The numbers that follow are not calculations or measurements: all are machine-learned estimates of what the specified method would give. Some random noise has been added.

According to ML-predicted r²SCAN, the energy of segregation (dopant at the optimal interface site minus dopant in the semiconductor) for N occupying one Ge site placed at the ZrSi2 (C49)-on-Ge(110) interface (remark: an idealized interface) equals about -2.74 eV.
Based on ML-predicted r²SCAN, the segregation energy (best interface site versus semiconductor bulk, negative values favour pile-up) for substitutional N sitting between the TiSi film and the Ge(111) surface (remark: an idealized interface) is estimated at -4.1 eV.
The binding energy (positive if they attract) (between neutral defects) for a pair made of substitutional Na and interstitial vanadium in Si, according to ML-predicted HSE06, is 2.6 eV.
Question: For an overlayer of Ga(010) on TaB(111) with Cr at a dose of 1.2e15 cm^-2 at the buried interface (remark: this method has passed no lab check, and failed one on pairs that react), what is the work of separation (relaxed, with the impurity staying on whichever surface gives the lower energy) in ML-predicted r2SCAN+rVV10? Answer: about 4.33 J/m2.
With ML-predicted HSE06, the neutral-interstitial binding energy for a single Zn2V defect in Ge with the Pt interstitial attached is 3.11 eV.
